# Approximate values from a learned model for possibly hypothetical materials

At the ML-r2SCAN level, MnHfCoCu [F-43m] shows an imaginary permittivity ε″ at 633 nm of 17.5. At the ML-r2SCAN level, Ga6In [P4/mmm, tetragonal] shows an imaginary permittivity ε″ at 633 nm of 29.1. At the ML-r2SCAN level, ErNiAl4 [Cmcm, orthorhombic] shows an imaginary permittivity ε″ at 633 nm of 26.1. According to ML-r2SCAN, La2SF [R-3m, rhombohedral] has an imaginary permittivity ε″ at 633 nm of 6.0. At the ML-r2SCAN level, Pd4Pt5Al4 [I4/m] shows an imaginary permittivity ε″ at 633 nm of 20.2. According to ML-r2SCAN, HfSi6Al6 [Immm, orthorhombic] has an imaginary permittivity ε″ at 633 nm of 34.4. At the ML-r²SCAN+rVV10 level, Th2TlH4 [I4/mcm] shows an imaginary permittivity ε″ at 633 nm of 20.8. According to ML-r2SCAN, Nb3Pd2Ni4 [C2/m, monoclinic] has an imaginary permittivity ε″ at 633 nm of 30.4. At the ML-r2SCAN level, Hf4Ti2Ag3Sb3 [P63/mmc] shows an imaginary permittivity ε″ at 633 nm of 18.5. At the ML-r2SCAN level, LaY4ScGaPd [F-43m] shows an imaginary permittivity ε″ at 633 nm of 18.8. According to ML-r2SCAN, HfTi4Fe5 [P4/mmm] has an imaginary permittivity ε″ at 633 nm of 35.6. At the ML-r2SCAN level, NiPd2Au6 [C2/m, monoclinic] shows an imaginary permittivity ε″ at 633 nm of 17.6. At the ML-r2SCAN level, Zr4PdPt [P4/mcc, tetragonal] shows an imaginary permittivity ε″ at 633 nm of 20.9. According to ML-r2SCAN, Hf4Si3B2Ru6 [C2/m, monoclinic] has an imaginary permittivity ε″ at 633 nm of 23.3. According to ML-r²SCAN+rVV10, Ba4TlGa2Sn [I4mm] has an imaginary permittivity ε″ at 633 nm of 15.5. According to ML-r2SCAN, SrNi2Au [Pmma, orthorhombic] has an imaginary permittivity ε″ at 633 nm of 16.6. According to ML-r2SCAN, Mn2CrAg4Au2 [R3m, rhombohedral] has an imaginary permittivity ε″ at 633 nm of 12.9. According to ML-r2SCAN, Mg2Ni4TmAs3 [C2/m, monoclinic] has an imaginary permittivity ε″ at 633 nm of 14.4. According to ML-r²SCAN+rVV10, Ba2La2SiSnBi6Pd8 [Cmm2, orthorhombic] has an imaginary permittivity ε″ at 633 nm of 15.7. At the ML-r2SCAN level, Rh3Zn2Al [P42/n, tetragonal] shows an imaginary permittivity ε″ at 633 nm of 15.5. At the ML-r2SCAN level, Mg4IrCu2 [R-3m, rhombohedral] shows an imaginary permittivity ε″ at 633 nm of 20.3. According to ML-r2SCAN, La5Pt2Pd2 [Cmce, orthorhombic] has an imaginary permittivity ε″ at 633 nm of 13.7. According to ML-r2SCAN, UCo4Pb2Se5 [R-3m, rhombohedral] has an imaginary permittivity ε″ at 633 nm of 16.8. At the ML-r2SCAN level, TiZn6Sn6Au2 [P2/m, monoclinic] shows an imaginary permittivity ε″ at 633 nm of 31.5.